# Approximate values from a learned model for materials that may not exist (not calculations)

With ML-r2SCAN with hybrid band edges, we obtain for Al$_{0.8}$La$_{0.2}$O$_{1.09}$N$_{0.27}$/Ga$_2$AsP (remark: a learned potential made the glass; this method failed a lab check) an electron barrier height of 1.64 eV.